Properties predicted by machine learning for possibly hypothetical materials.

R-3m Bi2Se3(0001) on Fm-3m CaF2(110) / ML-r2SCAN+rVV10 with HSE06 band edges / valence band lineup (Bi2Se3 measured from CaF2) 3.02 eV
Ir3Pt (space group P63/mmc), (10-10) surface / ML-DFT-r2SCAN / E_surf 2.28 J/m^2
Si (space group Fd-3m), B on Si's site / ML-DD-RSH-CAM (remark: further charges may be stable) / (-/0) acceptor level above the valence band 0.04 eV
amorphous K83Al17 oxide / ML-r2SCAN+rVV10 (remark: a learned potential made the glass) / density (d) 3.01 g/cm^3
Ba2Ge2S7Zn (space group P-421m) / ML-r2SCAN+rVV10 / hole eff. mass 1.86 m0
NaLi2Ca (space group Fm-3m) / ML-DFT-r2SCAN / estimated band gap 0.00 eV
Bi6O18TeTi3 (space group P1), N substituting for O (N_O) / ML-r2SCAN with HSE06 band edges (remark: further charges may be stable) / (0/+) donor level above the valence band 1.20 eV
neodymium heptatantalate (space group R3m), T/K = 300 / ML-DFT-r2SCAN / lattice thermal conductivity κ_pure of isotopically pure material 1.84 W/(m·K)
B5CuN12Zr10 (space group P4/mmm) / ML-HSE06 with spin-orbit coupling / estimated band gap 0.00 eV
AgSc4Zn3 (space group P4/mmm), neutral Sc-site vacancy (V_Sc), at the Sc-rich extreme / ML-DFT-r2SCAN / defect formation energy 2.02 eV
glassy Al33.6Lu6.4O60 / ML-r2SCAN with HSE06's shift (remark: a learned potential made the glass; this method failed a lab check) / estimated Eg (Tauc) 5.65 eV
YPdGa4 (space group Cmcm), neutral Pd vacancy, Pd-rich / ML-DFT-r2SCAN / defect formation energy 1.87 eV
W (space group Pm-3n), dilute Ag solute / ML-DFT-r2SCAN / enthalpy of dissolution of the solute from its elemental form 2.36 eV
Ag/GaN(000-1) stack / ML-r2SCAN with HSE06 band edges (remark: this method failed a lab check) / ΦBn 2.51 eV
amorphous Sb88Ti12 oxide / ML-DFT-r2SCAN (remark: a learned potential made the glass) / estimated electronic gap counting tail states 2.45 eV
AlGaSb (Al fraction 0.875)–AlGaSb (Al fraction 0.1875) heterointerface on a (001) GaSb substrate / ML-HSE06 with spin–orbit coupling (remark: this method failed a lab check) / valence band lineup (Al0.875Ga0.125Sb measured from Al0.1875Ga0.8125Sb) -0.31 eV